| Crystal | Method | Remark | Result |
|---|---|---|---|
| non-crystalline 70.1HfO2-29.9B2O3 (mol%) | ML-r²SCAN with HSE06's shift | a learned potential made the glass; this method failed a lab check | estimated E_g (Tauc) 5.87 eV |
| film of crystalline Ti3Mo on ZrO2 | ML-DFT (r2SCAN) | a learned potential made the glass | unrelaxed work of separation 4.48 J/m^2 |